Si2AsTe2 (Pc) by ML-r2SCAN and r2SCAN+rVV10 -> high-frequency relative permittivity 8.3
amorphous MgO-La2O3-Ta2O5-SiO2 (molar ratio 63:12.7:8.5:15.8) by an ML model of a learned potential -> density 4.90 g/cm^3
Ba3Al2N4 (barium aluminum nitride) (P21/c, No. 14) by ML-r2SCAN -> high-frequency relative permittivity 5.92
kotoite-type Mg3B2O6(120) by ML-r2SCAN -> surface energy σ 0.99 J m-2
PbZnI4 (C2/m) by ML-HSE06 -> predicted band gap 3.06 eV
C12H16AsN6KS3 (P-1) by ML-r2SCAN+rVV10 -> hole eff. mass 10.8 m_e
IrGa contact on BAs(001) by ML-r2SCAN with HSE06 band edges (remark: this method failed a lab check) -> n-type barrier height 1.40 eV
amorphous Ta2O5-Lu2O3 (molar ratio 86:14) by ML-r2SCAN with HSE06's shift (remark: a learned potential made the glass; this method failed a lab check) -> predicted Tauc gap 4.71 eV
Ga2GeSb2 (P3m1) by ML-r2SCAN+rVV10 -> ΔHf -0.08 eV per atom
amorphous Si68H15C13O4 (2.374 g/cc) by ML-r2SCAN+rVV10 (remark: a learned potential made the glass) -> energy of formation from the elements 0.04 eV per atom
Na3As(0001) deposited on BaZrO3(100) by ML-r2SCAN+rVV10 (remark: this method failed a lab check) -> work of interfacial separation 1.18 J m-2
GaSb–HgxMg1−xSe (x = 0.3125) heterointerface, strained to In0.625Ga0.375Sb (001) by ML-HSE06 + SOC (remark: this method failed a lab check) -> CBO (second layer − the first layer) -0.16 eV